Formula	Symmetry	Method	Predicted band gap [eV]
KNa13LaTcSi4O20	I-4	ML-HSE06 hybrid DFT	2.08
cubic CsRbIn<sub>2</sub>Ag<sub>4</sub>Br<sub>12</sub>	P2<sub>1</sub>3	ML-HSE06 hybrid DFT	2.47
rhombohedral ZrRuAs<sub>8</sub>F<sub>24</sub>	R3m	ML-G0W0 with spin-orbit coupling	4.95
Li3Zr3VPt4In4	R3m	ML-HSE06 hybrid DFT	0.97
tetragonal Cd<sub>14</sub>GeSe<sub>16</sub>	I-42m	ML-HSE06 hybrid DFT	1.32
monoclinic Zr<sub>2</sub>In<sub>2</sub>Ag<sub>4</sub>Ge<sub>3</sub>Te<sub>12</sub>	P2/m	ML-HSE06 hybrid DFT	0.04
orthorhombic NaMnGeO<sub>4</sub>	Imma	ML-HSE06 hybrid DFT	2.81
tetragonal Tl<sub>2</sub>SnSe<sub>5</sub>	I4/mcm	ML-GW (G0W0 from HSE06)	0.96
orthorhombic ZnBe<sub>4</sub>O<sub>5</sub>	Cmc2<sub>1</sub>	ML-HSE06 hybrid DFT	6.61
orthorhombic Ba<sub>11</sub>SrZn<sub>7</sub>Ni<sub>21</sub>Au<sub>5</sub>	Aea2	ML-HSE06 hybrid DFT	0.00
rhombohedral K<sub>2</sub>SrTeO<sub>6</sub>	R-3	ML-HSE06 hybrid DFT	4.35
trigonal Cd<sub>6</sub>Al<sub>2</sub>O<sub>9</sub>	P31m	ML-HSE06 hybrid DFT	1.64
CrCl2Br4	C2/m	ML-HSE06 hybrid DFT	0.00
monoclinic MnGa<sub>2</sub>F<sub>6</sub>	C2/c	ML-HSE06 hybrid DFT	5.07
monoclinic K<sub>2</sub>Te<sub>2</sub>O<sub>7</sub>	C2/c	ML-HSE06 hybrid DFT	3.35
cubic PbSn<sub>15</sub>O<sub>32</sub>	Im-3m	ML-G0W0 with spin-orbit coupling	2.91
orthorhombic Li<sub>8</sub>Mg<sub>8</sub>Tl<sub>3</sub>Cd<sub>2</sub>In<sub>3</sub>	Imm2	ML-HSE06 hybrid DFT	0.00
tetragonal La<sub>5</sub>Gd<sub>2</sub>LuO<sub>10</sub>F<sub>4</sub>	P4mm	ML-HSE06 hybrid DFT	4.72
cubic KNaTiF<sub>6</sub>	F-43m	ML-HSE06 hybrid DFT	7.28
NaLi3Nb4O12	P1	ML-HSE06 hybrid DFT	4.37
triclinic Sr<sub>3</sub>SnNb<sub>8</sub>O<sub>24</sub>	P-1	ML-HSE06 hybrid DFT	2.93
TiRhAs	F-43m	ML-HSE06 hybrid DFT	1.69
rhombohedral MgMn<sub>4</sub>O<sub>8</sub>	R-3m	ML-HSE06 hybrid DFT	1.62
trigonal Ba<sub>2</sub>IrCuN	P-3m1	ML-HSE06 hybrid DFT	0.00